# Machine-learning estimates for materials that may not exist

ML-r²SCAN run on LiRhHfS4 in Imma, (132) surface finished: valence band maximum below the vacuum level = 5.51 eV
ML-r²SCAN run on Cs2SiBr4(1 0 -1) surface in P21/m finished: valence band maximum below the vacuum level = 5.00 eV
ML-r2SCAN+rVV10 run on TiS2 (titanium sulfide) in P-3m1, (0001) slab finished: valence band maximum below the vacuum level = 6.08 eV
ML-r²SCAN run on Ba3AlAs3 in Pnma, (100) surface finished: valence band maximum below the vacuum level = 2.74 eV
ML-r2SCAN+rVV10 run on NiY3Te3P5S15(1 0 0) surface in P-1 finished: valence band maximum below the vacuum level = 5.88 eV
ML-r2SCAN+rVV10 run on LuHI2(0 0 1) surface in P21/m finished: valence band maximum below the vacuum level = 6.31 eV
ML-r²SCAN run on CuBRuS(0 1 0) surface in Cc finished: valence band maximum below the vacuum level = 4.94 eV
ML-r²SCAN run on La3NdHf4O14 in R-3m, (11-23) surface (remark: 4f levels left out) finished: valence band maximum below the vacuum level = 5.68 eV
ML-r²SCAN run on NbIrGaMg2O8(0 0 1) surface in C2 finished: valence band maximum below the vacuum level = 5.41 eV
ML-r²SCAN run on ScPO4(1 0 1) surface in Cmcm finished: valence band maximum below the vacuum level = 7.64 eV
ML-r²SCAN run on Zn3Sn2O7 (zinc tin oxide) in Cmc21, (1 0 0) slab finished: valence band maximum below the vacuum level = 6.51 eV
ML-r2SCAN+rVV10 run on CaNa2OF2(0 0 1) surface in I4/mmm finished: valence band maximum below the vacuum level = 3.63 eV
ML-r²SCAN run on Cs4Sb2Se9(0 1 0) surface in C2/c finished: valence band maximum below the vacuum level = 4.30 eV
ML-r2SCAN+U run on Zn7Fe2O10 (zinc iron oxide) in P-1, (1 -1 3) slab finished: valence band maximum below the vacuum level = 5.62 eV
ML-r²SCAN run on Li2TaO3 (lithium tantalum oxide) in P21/m, (1 0 -1) slab finished: valence band maximum below the vacuum level = 2.31 eV
ML-r²SCAN run on intermetallic TaNbCo2Sn2(2 0 -1) surface in Pm finished: valence band maximum below the vacuum level = 4.27 eV